{"compound": "monoclinic C6H8Cl2AuN2", "space_group": "C2/m", "method": "ML-r2SCAN+rVV10", "valence-band hole effective mass [m_e]": 4.2}
{"compound": "ScTi3Fe2I3Br14", "space_group": "I-42d", "method": "ML-r2SCAN+U+rVV10", "valence-band hole effective mass [m_e]": 11.8}
{"compound": "t-barium tetrafluorostannate", "method": "ML-r2SCAN+rVV10", "valence-band hole effective mass [m_e]": 2.63}
{"compound": "triclinic Mn2TiSr2GeO10", "space_group": "P-1", "method": "ML-r2SCAN+U", "valence-band hole effective mass [m_e]": 4.5}
{"compound": "monoclinic SnH5Li2PO3", "space_group": "Cc", "method": "ML-r2SCAN+rVV10", "valence-band hole effective mass [m_e]": 3.6}
{"compound": "CdZnP4", "space_group": "Cc", "method": "ML-r²SCAN", "valence-band hole effective mass [m_e]": 0.60}
{"compound": "K2Bi2Ti3O10", "space_group": "Aea2", "method": "ML-r2SCAN+rVV10", "valence-band hole effective mass [m_e]": 4.0}
{"compound": "monoclinic Hf4Ca3SrO12", "space_group": "Pm", "method": "ML-r²SCAN", "valence-band hole effective mass [m_e]": 3.10}
{"compound": "monoclinic RhCuSr3O6", "space_group": "C2/c", "method": "ML-HSE06", "valence-band hole effective mass [m_e]": 3.04}
{"compound": "monoclinic DyKGeS4", "space_group": "P21", "method": "ML-r2SCAN+rVV10", "valence-band hole effective mass [m_e]": 1.06}
{"compound": "monoclinic AgFe3Li2F9", "space_group": "P21/m", "method": "ML-r2SCAN+U", "valence-band hole effective mass [m_e]": 27.1}
{"compound": "orthorhombic AlInCa2Se5", "space_group": "Cmc21", "method": "ML-r2SCAN+rVV10", "valence-band hole effective mass [m_e]": 1.38}
{"compound": "K6Zr2As3O9F7", "space_group": "P-1", "method": "ML-r²SCAN", "valence-band hole effective mass [m_e]": 9.6}
{"compound": "orthorhombic SrGe2O5", "space_group": "Cmce", "method": "ML-r²SCAN", "valence-band hole effective mass [m_e]": 2.66}
{"compound": "MnW2NbO8", "space_group": "Cmmm", "method": "ML-r2SCAN+U", "valence-band hole effective mass [m_e]": 1.81}
{"compound": "tetragonal Ag2NaAsO4", "space_group": "I-42m", "method": "ML-r²SCAN", "valence-band hole effective mass [m_e]": 1.53}
{"compound": "monoclinic C2H9Ag2N2S3V", "space_group": "Pc", "method": "ML-r2SCAN+rVV10", "valence-band hole effective mass [m_e]": 2.81}
{"compound": "tetragonal RuTlAl3Cs2F17", "space_group": "P-421m", "method": "ML-r²SCAN", "valence-band hole effective mass [m_e]": 34}
{"compound": "triclinic Al8Li4As3PS8", "space_group": "P-1", "method": "ML-r²SCAN", "valence-band hole effective mass [m_e]": 1.46}
{"compound": "triclinic C14H13S5OZn", "space_group": "P-1", "method": "ML-r2SCAN+rVV10", "valence-band hole effective mass [m_e]": 8.4}
{"compound": "orthorhombic Mg6LuKS8", "space_group": "P222", "method": "ML-r2SCAN+rVV10", "valence-band hole effective mass [m_e]": 1.56}
{"compound": "tetragonal Hf2Ba3O7", "space_group": "I4/mmm", "method": "ML-r2SCAN+U", "valence-band hole effective mass [m_e]": 2.89}
{"compound": "monoclinic ZnMn6TiY3O13", "space_group": "C2/c", "method": "ML-r2SCAN+U", "valence-band hole effective mass [m_e]": 6.6}
{"compound": "orthorhombic ZrLi2Cs2Te4", "space_group": "C222", "method": "ML-r2SCAN+rVV10", "valence-band hole effective mass [m_e]": 0.88}